Machine-learning estimates, not calculations

Q: What does surrogate HSE06 give for a Bi dopant on a Si site paired with a Co dopant on a C site (Bi_Si–Co_C) in 4H-SiC?
A: The E_b for Bi_Si^• + Co_C^× → (Bi_Si-Co_C)^• (energy released on pairing) is 0.73 eV.

Task: estimate the estimated HSE06 result for interstitial Co paired with interstitial Mn (Co_i–Mn_i) in Si-I.
Answer: E_b for Co_i^• + Mn_i^• → (Co_i-Mn_i)^•• (energy released on pairing) 0.06 eV

Q: What does ML-HSE06 give for the Al vacancy paired with interstitial Cu (V_Al–Cu_i) in alpha-Al2O3 (remark: shallow levels aren't counted)?
A: The (+1/0) donor level above the valence band is 1.1 eV.

Q: What does ML-predicted HSE06 give for a C dopant on an O site paired with interstitial Cr (C_O–Cr_i) in HfO2 (Pca21)?
A: The E_b for neutral pair from neutral constituents (energy released on pairing) is 3.02 eV.

Q: What does surrogate HSE06 give for a Mg dopant on a Ga site paired with a Te dopant on a N site (Mg_Ga–Te_N) in wurtzite GaN?
A: The E_b for neutral pair from neutral constituents (energy released on pairing) is 3.82 eV.